Estimates, from a fitted model

Table. ML-estimated band-gap energy [eV].
AsPb₀.₈₅Ca₀.₁₅F₇ = 5.80
Ba4TlAgSe6 = 1.79
As₂CaMgSr = 1.62
Cd4OSe3 = 1.56
Br₆PtRb₂ = 1.81
Br₆HgRb₄ = 3.65
O₄Ta₃ = 0.19
Eu7Si3PS15 = 2.20
monoclinic Ba₂Cu₂Fe₄O₁₀ (P2₁/c) = 1.71
Sb₀.₂Nb₁.₈Bi₂MnO₉ = 2.26
Ba3Dy2P4Se16 = 2.18
monoclinic CdGe₂O₇Ti (C2) = 3.84
NaTa₀.₆₈Nb₀.₃₂O₃ = 3.65
Ge₀.₈TePb₀.₂ = 0.52
KYSi₀.₈Zr₀.₂S₄ = 3.07
Hf₀.₂₅Mo₀.₇₅I₅ = 0.98